## Ir₄₉V₇MnTa₂ [P2₁/m, monoclinic]
ML-r2SCAN meta-GGA results
Poisson ratio: 0.25

## In₃Mg₆Ga₂ [P-62m, hexagonal]
ML-r2SCAN meta-GGA results
Poisson ratio: 0.34

## Sr2Rh4InGe3 [P-4m2]
ML-r2SCAN meta-GGA results
Poisson ratio: 0.34

## ZnIn₄Mg₃ [I4/mmm, tetragonal]
ML-r2SCAN meta-GGA results
Poisson ratio: 0.37

## GaMnZnS₄ [Imma, orthorhombic]
ML-r2SCAN meta-GGA results
Poisson ratio: 0.34

## SnGa₂Y [Fm-3m, cubic]
ML-r2SCAN meta-GGA results
Poisson ratio: 0.34

## ZnSb2 [P-43n]
ML-r2SCAN meta-GGA results
Poisson ratio: 0.29

## InAmO₂ [C2/m, monoclinic]
ML-r2SCAN meta-GGA results
Poisson ratio: 0.31